ML estimates for known or invented materials (not calculations):

MoBO3 (C2/c); ML-r2SCAN+U (remark: without LO-TO splitting); maximum zone-center phonon frequency (no LO-TO splitting): 1164 cm-1
CoGaS3 (P321), interstitial Co; ML-DFT-HSE06 (remark: further charges may be stable); ε(+/0) − Ev: 1.3 eV
Be2Ge2As3P (C2), As vacancy; ML-r2SCAN with HSE06 band edges (remark: further charges may be stable); ε(0/−) − Ev: 0.7 eV
Si(100) contacted by NbPd3; ML-r2SCAN with HSE06 band edges (remark: this method failed a lab check); n-type Schottky barrier: 0.6 eV